{"formula": "film of ZrO2(110) [Fm-3m] on ZrTe(11-20) [P-6m2]", "xc": "ML-r²SCAN+rVV10", "remark": "this method failed a lab check", "work of separation [J/m²]": 1.73}
{"formula": "V2AlC(0001) [P6_3/mmc]/RbI(100) [Fm-3m] interface, fit 2", "xc": "ML-r²SCAN+rVV10 with HSE06 band edges", "remark": "this method failed a lab check", "electron barrier [eV]": 0.64}
{"formula": "SrHg(100) [Pm-3m]/AlP(110) [F-43m] interface", "xc": "ML-r²SCAN+rVV10 with HSE06 band edges", "remark": "this method failed a lab check", "electron barrier [eV]": 0.61}
{"formula": "monoclinic BaBi4Sb4PbSe14", "sg": "P2_1/m, No. 11", "xc": "ML-r²SCAN+rVV10", "hole mass [m_e]": 0.76}